amorphous Si2Se57S41; ML-r²SCAN+rVV10 (remark: a learned potential made the glass); Young's modulus 10.6 GPa
non-crystalline germanium-selenium-sulfur (7 at.% Ge, 12 at.% Se and 81 at.% S); ML-r²SCAN+rVV10 (remark: a learned potential made the glass); Young's modulus 10.6 GPa
amorphous iron-cobalt-tantalum (51 at.% Fe, 37 at.% Co and 12 at.% Ta); ML-r2SCAN meta-GGA (remark: a learned potential made the glass; the modulus is about 15% above a fully relaxed glass's); Young's modulus 160 GPa
non-crystalline Al30.5Ca13.7O48.6N7.3; ML-r²SCAN+rVV10 (remark: a learned potential made the glass); Young's modulus 117 GPa